# Learned estimates of DFT results (not simulated directly)

* Na2Te8As3P3 (space group P-6c2): ML-r²SCAN+rVV10 modulus of rigidity 10.0 GPa